Estimated by a model fitted to DFT

| Formula | Theory | Remark | Work of separation [J/m²] |
|---|---|---|---|
| film of tetragonal ZrO2(101) on SrF2(111) | ML-predicted r2SCAN+rVV10 | - | 0.91 |
| Fm-3m Au(100) on Pbcn Rh2O3(001) | ML-predicted r2SCAN+rVV10 | this method failed a lab check: work of separation | 1.85 |
| P-6m2 NbN(10-10) on Cmcm CaPtO3(110) | ML-predicted r2SCAN+rVV10 | this method failed a lab check: work of separation | 2.53 |
| film of YGa2(10-11) on CaH2(011) | ML-predicted r2SCAN+rVV10 | this method failed a lab check: work of separation | 1.28 |
| film of VNi3(001) on NiSi3P4(100) | ML-predicted r2SCAN+rVV10 | this method failed a lab check: work of separation | 3.93 |
| film of Mo2C(101) on Ti2Se(010) | ML-predicted r2SCAN+rVV10 | - | 3.78 |
| film of MoP(10-10) on ZrOS(100) | ML-predicted r2SCAN+rVV10 | this method failed a lab check: work of separation | 1.26 |
| HfO2(110) (polar orthorhombic hafnia structure) covered by Pt3Sn(111) | ML-predicted r2SCAN+rVV10 | this method failed a lab check: a work of adhesion's change between two substrates | 1.5 |
| film of NdAlO3(11-20) on CdF2(110) | ML-predicted r2SCAN+rVV10 | - | 1.75 |
| film of Cu6Sn5(110) on Sr2Sn(001) | ML-predicted r2SCAN+rVV10 | this method failed a lab check: work of separation | 1.28 |
| film of Rh2S3(100) on SrAgP(10-10) | ML-predicted r2SCAN+rVV10 | - | 1.16 |
| Cmcm VB(001) on P6/mmm VB2(10-12) | ML-predicted r2SCAN+rVV10 | - | 4.38 |
| film of cubic ZrO2(110) on CaNb2O6(010) | ML-predicted r2SCAN+rVV10 | - | 2.04 |
| film of NbAs2(20-1) on Ag(110) | ML-predicted r2SCAN+rVV10 | - | 1.77 |
| film of MoB2(10-14) on K3Sb(0001) | ML-predicted r2SCAN+rVV10 | this method failed a lab check: work of separation | 0.86 |
| Fm-3m Fe3Al(100) on P4/mbm YB4(110) | ML-predicted r2SCAN+rVV10 | - | 4.32 |
| TiO2(101) (anatase structure) covered by CuAu(101) | ML-predicted r2SCAN+rVV10 | this method failed a lab check: a work of adhesion's change between two substrates | 0.65 |
| film of MgF2(100) on Ca4Sb2O(001) | ML-predicted r2SCAN+rVV10 | - | 0.69 |
| film of Na3AgO2(110) on ZnSiAs2(101) | ML-predicted r2SCAN+rVV10 | - | 1.1 |
| film of TiO(20-1) on KH(100) | ML-predicted r2SCAN+rVV10 | this method failed a lab check: work of separation | 1.01 |
| film of FeS2(100) on Ba3GeO(010) | ML-predicted r2SCAN+rVV10 | - | 1.05 |
| W(110) on KMgF3(110) (cubic perovskite structure) | ML-predicted r2SCAN+rVV10 | this method failed a lab check: a work of adhesion's change between two substrates | 0.73 |
| film of V3Si(100) on NbAu2(11-20) | ML-predicted r2SCAN+rVV10 | - | 3.85 |
| film of LaCd(110) on La3TaO7(001) | ML-predicted r2SCAN+rVV10 | this method failed a lab check: work of separation | 1.95 |